Surrogate-model predictions

monoclinic HfO2 (P21/c), complex of the O_i defect and an extra K atom between lattice sites at nearest-neighbour separation
functional: surrogate HSE06
binding energy (positive if they attract) (Fermi level at mid-gap): 0.99 eV

monoclinic ZrO2, Sn on Zr's site next to interstitial Cl
functional: ML-predicted HSE06
binding energy (positive if they attract) (Sn_Zr(0) + Cl_i(+2) → Sn_Zr–Cl_i(+2)): 0.26 eV

θ-Al2O3, Na at a site normally held by Al and a single Sn atom replacing Al side by side
functional: ML-predicted HSE06
equilibrium binding energy at mid-gap: 1.12 eV

diamond cubic Si (Fd-3m), Mn_i defect next to substitutional Ge on the Si site
functional: estimated HSE06
energy lowering upon pairing, Ge_Si(0) + Mn_i(+2) → Ge_Si–Mn_i(+2): -0.01 eV

monoclinic Ga2O3, zirconium at a gallium site beside silver replacing a gallium atom
functional: surrogate HSE06
pair binding energy (Ag_Ga(-2) + Zr_Ga(+1) → Ag_Ga–Zr_Ga(-1)): 0.98 eV